Surrogate-model predictions

formula	functional	remark	work of separation [J/m²]
Tm(0001) covered by BaAg₅(11-21)	surrogate r²SCAN+rVV10	-	2.3
Se(10-10) covered by RbLaS₂(10-11)	surrogate r²SCAN+rVV10	-	0.3
Pt(111) in contact with PtSi(011)	surrogate r²SCAN+rVV10	this method has passed no lab check, and failed one on pairs that react	3.6
P63/mmc Zr(10-11) on I41/amd Sn(110)	surrogate r²SCAN+rVV10	-	2.8
CdZnTe₂(112) [zincblende (110)] covered by FeRh(100)	surrogate r²SCAN+rVV10	this method failed a lab check: work of separation	1.7
Ti(0001) covered by Sc₅Si₃(0001)	surrogate r²SCAN+rVV10	-	3.7
TmTl(111) covered by Ni₃N(0001)	surrogate r²SCAN+rVV10	-	3.3
BaSnO₃(100) covered by LaPd₃(110)	surrogate r²SCAN+rVV10	this method failed a lab check: work of separation	2.4
NbSb₂(20-1) covered by CuAl₂(101)	surrogate r²SCAN+rVV10	-	1.6
R-3m Ti5Al2C3(0001) on P-6m2 MoP(10-10)	surrogate r²SCAN+rVV10	-	4.5
PbZrO₃(001) covered by Ti₃AlC(100)	surrogate r²SCAN+rVV10	this method failed a lab check: work of separation	3.4
Mo₃Si(100) covered by Mo₃Ge(100)	surrogate r²SCAN+rVV10	-	5.1
cubic HfO₂(111) covered by Al₄CO₄(110)	surrogate r²SCAN+rVV10	-	1.3
Co₂MnSn(111) covered by YZn(111)	surrogate r²SCAN+rVV10	-	3.7
Ti₃InN(100) covered by Cu₃Sn(021)	surrogate r²SCAN+rVV10	-	2.6
Ni(001) in contact with RhSi(110)	surrogate r²SCAN+rVV10	this method has passed no lab check, and failed one on pairs that react	4
CuInSe₂(110) covered by RuAl(110)	surrogate r²SCAN+rVV10	this method failed a lab check: work of separation	1.9
Al(001) in contact with polar orthorhombic hafnia-structured HfO₂(100)	surrogate r²SCAN+rVV10	this method failed a lab check: a work of adhesion's change between two substrates	1.1
Cmcm YGe3(010) on Im-3m Nb(110)	surrogate r²SCAN+rVV10	-	4.2
Nb₂AlC(0001) covered by Ti₃SiC₂(0001)	surrogate r²SCAN+rVV10	-	5.9
Ca₄P₂O(001) covered by V₃Si(110)	surrogate r²SCAN+rVV10	this method failed a lab check: work of separation	1.7
LaZn₅(10-10) covered by Ir₄Si₅(100)	surrogate r²SCAN+rVV10	-	2.5
Pnma PbBr2(001) on P4/mmm K2PdCl4(100)	surrogate r²SCAN+rVV10	-	0.2
Pm-3m VIr3(111) on Fm-3m Au(100)	surrogate r²SCAN+rVV10	-	3.3